Crystal  Space group  Theory  Electrical resistivity times electron MFP [×10⁻¹⁶ Ω m²]
Sn₃Zn  Cmcm  ML-r²SCAN  11